# Approximate values from a learned model for materials that may not exist (not first-principles results)

ML-r2SCAN+rVV10 run on CsBrCl6 (Amm2) finished: electron effective mass along c = 1.54 m0
ML-r2SCAN run on Sc6As9Pd2Ru (C2) finished: interband contribution to ε2 at 1.5 eV = 21.5
ML-r2SCAN run on CaAlAgIn2 (Imm2) finished: ε2 at 633 nm = 24.5
ML-r2SCAN+rVV10 run on Sr2LaIr (Amm2) finished: cohesive energy = 4.18 eV atom⁻¹
ML-r2SCAN run on SrPd2Sb2 (P1) finished: universal anisotropy factor AU = 0.37
ML-r2SCAN+U run on LiOF3 (P212121) finished: mean acoustic wave velocity = 2.59 km/s
ML-r2SCAN+U run on FeYIO6 (P-1) finished: DFT+SOC formation energy = -1.77 eV atom⁻¹
ML-r2SCAN run on Co2CuSn (Fm-3m) finished: density of states at the Fermi energy including spin-orbit interaction = 0.466 per eV per atom
ML-r2SCAN run on H3Pt3U (C2/m) finished: CIELAB lightness L* = 75.0
ML-r2SCAN run on OsP (I41md) finished: ν = 0.316
ML-r2SCAN run on V2W4Mo (P1) finished: reflectivity for light of wavelength 550 nm = 55.8 %
ML-r2SCAN+rVV10 run on film of cubic YB6 (111) on tetragonal Sr2TiO4 (001) finished: interface dipole potential step ΔV = 2.99 eV
ML-HSE06 run on Na2Mg2PoO6 (Fdd2) finished: predicted smallest direct gap including spin–orbit coupling (SOC) = 3.29 eV
ML-r2SCAN run on Ba3Zn4In5Ge6Au3 (P4/mmm) finished: reflectivity for light of wavelength 550 nm = 59.1 %
ML-r2SCAN run on AgCu6Si2 (P4/mmm) finished: daylight transmission at 10 nm thickness = 29.8 %
ML-r2SCAN run on CaLaMgNi (F-43m) finished: ε1 at 633 nm = 0.6
ML-r2SCAN run on PtNi4Ir3 (I4/mmm) finished: ε2 at 633 nm = 30.0
ML-r2SCAN run on La2Cu2Si (Immm) finished: unscreened Drude plasma frequency ħω_p = 3.45 eV
ML-r2SCAN run on ScInZn2 (P4/mmm) finished: 700–1350 nm absorption cross section per volume of a sphere in water in the small-particle limit = 6.15 μm²/μm³
ML-r2SCAN run on Mo2In3Ge (P63/mmc) finished: T_Debye = 328 K
ML-r2SCAN run on AlIn2Ga2Pd7 (C2) finished: maximum Drude plasma frequency = 5.70 eV
ML-r2SCAN run on Mn2Pd4As (P-4m2) finished: spin polarization at the Fermi level = -5 %
ML-r2SCAN and r2SCAN+rVV10 run on BaCa2As2 (P-3m1) finished: highest infrared-active longitudinal optical mode frequency = 245 cm⁻¹
ML-r2SCAN+rVV10 run on ordered BaTe0.2Se0.8 (Immm), at 300 K finished: off-diagonal contribution to lattice thermal conductivity in percent = 3.5